# Machine-learning estimates for known or invented materials (not calculations)

Calculations on N7 Sr3 Ta2 V1 in P2/c with ML-r2SCAN meta-GGA (remark: without LO-TO splitting) yield a highest zone-center phonon frequency of 969 cm-1.
Calculations on As1 Cd1 Mg1 Sb1 Sr1 in P2₁/c with ML-r2SCAN+rVV10 (remark: without LO-TO splitting) yield a highest zone-center phonon frequency of 263 cm-1.